Machine-learning estimates, not calculations

estimated HSE06 predicts that the nearest-neighbour configuration of a vacant Hf site and Cd on the Hf sublattice in monoclinic HfO2 (remark: shallow levels aren't counted) has a transition level below conduction band (-1/-2) of 4.14 eV.